ML estimates for materials that may not exist

ML-r²SCAN run on ordered Sr₄Mg₀.₅Zn₀.₅I₂O₁₂ in P1̄ finished: CBM effective mass = 0.52 m₀